A fitted model's guesses for real and hypothetical materials (not calculations)

crystal; symmetry; system; functional; result
tetragonal As4GeSr4; #137; -; ML-r²SCAN with spin–orbit coupling; conduction spin splitting coefficient α 0.000 eV Å
tetragonal CdKSb; #129; 300 K; ML-r²SCAN+rVV10; lattice thermal conductivity (c) 1.0 W/(m K)
triclinic Cu2Hf3Mn4O12; #1; 300 K; ML-r²SCAN+U; lattice thermal conductivity in 100 nm grains 2.2 W/(m K)
KLiMn2Ge4O12; C2/m; -; ML-r²SCAN+U; electron density of states mass 6 m_e